Surrogate-model predictions

KSnAs (10-10) (P6$_3$mc) on a CuInTe$_2$ (001) (I-42d) substrate; ML-r2SCAN+rVV10; work of separation 0.78 J/m²
Ima2 Ca2Ga2O5(110) on C2/c SrAl4O7(110); ML-r2SCAN+rVV10; work of separation 2.06 J/m²